compound, space group, method, room-temperature resistivity [μΩ·cm]
AgScCr2P2, P-3m1, ML-r²SCAN, 77